barium bismuth antimonide Ba₈Bi₅Sb (I4̄) by ML-r2SCAN+rVV10 -> elastic constant C12 14 GPa
ordered Ca₂ScAs₀.₇₅P₀.₂₅ (Cmmm) by ML-r²SCAN -> elastic constant C12 25 GPa
Nb4TiP5 (I4/mmm) by ML-r²SCAN -> elastic constant C12 155 GPa
Ca-Ti-Nb-Rh compound Ca₅Ti₄Nb₁₃Rh₆ (P3̄1m) by ML-r²SCAN -> elastic constant C12 85 GPa
Ca₂INaO₆ (P2₁/c) by ML-r²SCAN -> elastic constant C12 62 GPa
strontium dysprosium manganese oxide Sr₃DyMn₂O₈ (Amm2) by ML-r²SCAN -> elastic constant C12 92 GPa
Ni2Bi4Al3 (Cmce) by ML-r²SCAN -> elastic constant C12 38 GPa
dysprosium cadmium bismuth sulfide Dy₃CdBiS₇ (P6₃) by ML-r²SCAN -> elastic constant C12 42 GPa